{"formula": "ZrZn on 4H-SiC(0001)", "xc": "ML-r2SCAN meta-GGA", "specific interfacial energy [J/m^2]": 1.6}
{"formula": "Zr5Si3/GaP(110) interface", "xc": "ML-r2SCAN meta-GGA", "specific interfacial energy [J/m^2]": 0.2}
{"formula": "Ti5Sn3/InGaP2(110) interface", "xc": "ML-r2SCAN meta-GGA", "specific interfacial energy [J/m^2]": -0.4}
{"formula": "PdSi/AlP(110) interface", "xc": "ML-r2SCAN meta-GGA", "specific interfacial energy [J/m^2]": 1.0}
{"formula": "Hf3Si2/AlN(0001) interface", "xc": "ML-r2SCAN meta-GGA", "specific interfacial energy [J/m^2]": 2.2}
{"formula": "Au3Cu/N-terminated diamond(111) interface", "xc": "ML-r2SCAN meta-GGA", "specific interfacial energy [J/m^2]": 4.4}
{"formula": "Au3In/c-BN(001) interface", "xc": "ML-r2SCAN meta-GGA", "specific interfacial energy [J/m^2]": 4.8}
{"formula": "PtGe2/diamond(100) interface", "xc": "ML-r2SCAN meta-GGA", "specific interfacial energy [J/m^2]": 4.1}
{"formula": "Ta5B6/Si(100) interface, with Cl segregated at the interface", "xc": "ML-r2SCAN meta-GGA", "specific interfacial energy [J/m^2]": 1.6}
{"formula": "ZrCu5/diamond(100) interface", "xc": "ML-r2SCAN meta-GGA", "specific interfacial energy [J/m^2]": 3.3}
{"formula": "Pt3Si on CdS(0001)", "xc": "ML-r2SCAN meta-GGA", "specific interfacial energy [J/m^2]": 0.9}
{"formula": "V3Sn/Si(110) interface", "xc": "ML-r2SCAN meta-GGA", "specific interfacial energy [J/m^2]": 0.3}
{"formula": "TiSi/ZnSe(110) interface", "xc": "ML-r2SCAN meta-GGA", "specific interfacial energy [J/m^2]": 0.6}
{"formula": "LaPt2/Ge(100) interface", "xc": "ML-r2SCAN meta-GGA", "specific interfacial energy [J/m^2]": 0.1}
{"formula": "HfNi2Ga/α-Ga2O3(0001) interface", "xc": "ML-r2SCAN meta-GGA", "specific interfacial energy [J/m^2]": -1.0}
{"formula": "Ti5Ge3/InAs(100) interface", "xc": "ML-r2SCAN meta-GGA", "specific interfacial energy [J/m^2]": 0.3}
{"formula": "IrSn2/AlGaAs2(110) interface", "xc": "ML-r2SCAN meta-GGA", "specific interfacial energy [J/m^2]": 1.0}
{"formula": "FeCo2Ga/SiGe(110) interface", "xc": "ML-r2SCAN meta-GGA", "specific interfacial energy [J/m^2]": 1.8}
{"formula": "YNi3/6H-SiC(000-1) interface", "xc": "ML-r2SCAN meta-GGA", "specific interfacial energy [J/m^2]": 1.1}
{"formula": "NbB2/Cd2SeTe(110) interface", "xc": "ML-r2SCAN meta-GGA", "specific interfacial energy [J/m^2]": 1.3}
{"formula": "Sc3RuC4 on AlP(001)", "xc": "ML-r2SCAN meta-GGA", "specific interfacial energy [J/m^2]": 0.0}
{"formula": "RhIn/H-terminated diamond(110) interface", "xc": "ML-r2SCAN meta-GGA", "specific interfacial energy [J/m^2]": 0.1}
{"formula": "PdSi/CdTe(110) interface", "xc": "ML-r2SCAN meta-GGA", "specific interfacial energy [J/m^2]": 0.7}
{"formula": "Gd3Si5 on α-Ga2O3(0001)", "xc": "ML-r2SCAN meta-GGA", "specific interfacial energy [J/m^2]": -3.7}
{"formula": "Y3Ge5 on diamond(001)", "xc": "ML-r2SCAN meta-GGA", "specific interfacial energy [J/m^2]": 3.8}
{"formula": "VAu2/ZnO(0001) interface", "xc": "ML-r2SCAN meta-GGA", "specific interfacial energy [J/m^2]": 0.0}
{"formula": "IrSi/BAs(001) interface", "xc": "ML-r2SCAN meta-GGA", "specific interfacial energy [J/m^2]": 1.3}
{"formula": "Pt2Si/AlN(0001) interface", "xc": "ML-r2SCAN meta-GGA", "specific interfacial energy [J/m^2]": 1.8}
{"formula": "Y2Au/ZnS(110) interface", "xc": "ML-r2SCAN meta-GGA", "specific interfacial energy [J/m^2]": -2.2}
{"formula": "WSi2 on BeTe(001)", "xc": "ML-r2SCAN meta-GGA", "specific interfacial energy [J/m^2]": 2.3}
{"formula": "ZrC/diamond(100) interface", "xc": "ML-r2SCAN meta-GGA", "specific interfacial energy [J/m^2]": 4.4}
{"formula": "Tl/InAlAs2(001) interface", "xc": "ML-r2SCAN meta-GGA", "specific interfacial energy [J/m^2]": 0.6}